Surrogate-model predictions for known or invented materials.

When non-crystalline hafnium oxynitride (N/(N+O) = 0.14) is calculated with ML-r2SCAN+rVV10 (remark: a learned potential made the glass), the ΔE_f is -3.4 eV atom⁻¹.